Estimates, from a fitted model

# ML-estimated energy gap [electronvolts]; ML-estimated static dielectric constant; ML-estimated average volume per atom [Å³ per atom]; ML-estimated coefficient of thermal conductivity [W/(cm K)]; ML-estimated enthalpy of formation [eV/atom]
cubic MgGe2Pb3S9 (Pm-3m), 2.00 29.3 24.2 0.0076 -0.63
GeKLaSe4 (P21), 2.46 11.7 29.8 0.0089 -1.35
Li0.8Na0.2F (lithium sodium fluoride), 12.05 7.7 9.17 0.068 -3.16
Te2Bi2ICl, 0.53 31.8 34.7 0.0060 -0.42
CdSbClO2, 3.24 14.7 18.01 0.0129 -1.40
Zn0.21Ga0.8Sb0.79Te0.2, 0.91 14.9 28.2 0.072 -0.28
NbMo2O6 (niobium molybdenum oxide), 0.67 25.3 11.22 0.056 -2.34
orthorhombic HgBaGeS4 (Pnn2), 3.08 11.9 26.3 0.0067 -1.04